Approximate values from a learned model for possibly hypothetical materials (not calculations)

When Cl6 S1 Tl2 in #225 is calculated with ML-HSE, the electronic permittivity is 4.35.
We ran ML-HSE06, on the structure from r2SCAN+U on Cu1 O4 S1 in #2 and found that its electronic permittivity is 2.91.
We ran ML-r2SCAN and r2SCAN+rVV10 on Bi1 Rb1 S4 Si1 in #14 and found that its electronic permittivity is 5.54.
We ran ML-r2SCAN+U and HSE06 on As1 Cr1 In1 O6 in #102 and found that its electronic permittivity is 5.60.
We ran ML-r2SCAN+U and HSE06 on Cs1 O26 Rb3 Sn10 in #160 and found that its electronic permittivity is 3.13.
When CsK3Cd4Te6 in P41212 is calculated with ML-HSE, the electronic permittivity is 5.60.
We ran ML-r²SCAN on Sr2MoO3F4 in Cc and found that its electronic permittivity by r2SCAN is 2.98.
We ran ML-r²SCAN on C9H9N5O in P-1 and found that its electronic permittivity is 2.98.
We ran ML-r²SCAN on C14H8O2 in #14 and found that its electronic permittivity by r2SCAN is 3.52.
When In2 O9 Pd2 Sr2 in #1 is calculated with ML-r²SCAN, the electronic permittivity is 5.67.
When Au2 O6 S1 in #139 is calculated with ML-HSE, the electronic permittivity is 4.71.
When Nb1 O6 Sr2 Tl1 in #14 is calculated with ML-r²SCAN, the electronic permittivity by r2SCAN is 4.86.
We ran ML-r2SCAN+U and HSE06 on Ba3 Np1 O9 U2 in #12 and found that its electronic permittivity is 4.39.
When Li1 Rh4 Sb4 V3 in #215 is calculated with ML-r²SCAN, the electronic permittivity is 23.9.
We ran ML-r²SCAN on Ni1 O3 Si1 in #54 and found that its electronic permittivity by r2SCAN is 3.40.
When C1 La1 O7 Re1 in #4 is calculated with ML-HSE, the electronic permittivity is 2.89.
When Hf2 O6 Sc1 V1 in #146 is calculated with ML-HSE, the electronic permittivity is 5.01.
When Ga6 Ge3 I3 S5 Se4 in #2 is calculated with ML-HSE, the electronic permittivity is 5.88.
We ran ML-r²SCAN on BaGe2PN5 in Pna21 and found that its electronic permittivity by r2SCAN is 4.72.
We ran ML-HSE on Bi2 Ge1 O5 in #12 and found that its electronic permittivity is 4.45.
We ran ML-HSE06, on the structure from r2SCAN+U on Al1 O8 Sc1 Ta1 V1 in #152 and found that its electronic permittivity is 3.79.
We ran ML-r²SCAN on Gd3(BO3)2F3 in C2/c and found that its electronic permittivity is 3.24.
When Ca3 P14 in #14 is calculated with ML-r²SCAN, the electronic permittivity is 7.43.
We ran ML-r²SCAN on ordered Sr0.25Ca0.75S in #65 and found that its electronic permittivity is 4.51.
We ran ML-r²SCAN on Ag1 Cs1 O1 in #142 and found that its electronic permittivity is 3.80.
When Cu8 S3 Te9 Ti4 in #124 is calculated with ML-r²SCAN, the electronic permittivity is 11.8.
When Ge1 Mn2 O6 in #51 is calculated with ML-r²SCAN, the electronic permittivity by r2SCAN is 7.63.
When perovskite TbRhO3 is calculated with ML-HSE, the electronic permittivity is 6.36.
We ran ML-r²SCAN on Pb3O2Se in Cmcm and found that its electronic permittivity is 8.5.
When P3 Pa1 Sr2 in #15 is calculated with ML-r²SCAN, the electronic permittivity is 10.7.
When H2 Zn1 in #72 is calculated with ML-r²SCAN, the electronic permittivity by r2SCAN is 3.92.
When K1 O4 P1 Tl2 in #31 is calculated with ML-r²SCAN, the electronic permittivity by r2SCAN is 3.87.